Machine-learning estimates, not calculations

## ZrRu(100) [Pm-3m] on Dy(10-11) [P63/mmc]
surrogate r2SCAN+rVV10 results
W_sep: 3.88 J/m2

## CdBr2(0001) [P63mc] on GaAs(111)A [F-43m]
surrogate r2SCAN+rVV10 results
W_sep: 0.28 J/m2

## Pnnm NiSb2(101) on P4/mbm Ta3B2(100)
surrogate r2SCAN+rVV10 results
W_sep: 3.24 J/m2

## MnTe(10-10) [P63/mmc] on Ag2BaSnS4(010) [I222]
surrogate r2SCAN+rVV10 results
W_sep: 0.82 J/m2

## P(010) [Cmce] on PbTiO3(110) [Pm-3m]
surrogate r2SCAN+rVV10 results
W_sep: 0.35 J/m2

## Mo2N(001) [I41/amd] on PdP2O6(010) [Pmna]
surrogate r2SCAN+rVV10 results
remark: this method failed a lab check: work of separation
W_sep: 1.57 J/m2

## Fm-3m Ca(111) on P-3m1 Nd2O2Se(0001)
surrogate r2SCAN+rVV10 results
remark: this method failed a lab check: work of separation
W_sep: 1.51 J/m2

## SrMoO4(112) (scheelite type)–Al(111) interface
surrogate r2SCAN+rVV10 results
remark: this method failed a lab check: a work of adhesion's change between two substrates
W_sep: 0.7 J/m2

## Ti2O(10-10) [P-3m1] on Sn(101) [I41/amd]
surrogate r2SCAN+rVV10 results
W_sep: 3.23 J/m2

## BaCu2S2(101) [Pnma] on Nd2O3(0001) [P-3m1]
surrogate r2SCAN+rVV10 results
W_sep: 0.98 J/m2

## P-3m1 SiTe2(10-10) on P4/mmm MnPd(001)
surrogate r2SCAN+rVV10 results
W_sep: 2.21 J/m2

## F-43m CdTe(110) on Pnma YF3(111)
surrogate r2SCAN+rVV10 results
W_sep: 0.47 J/m2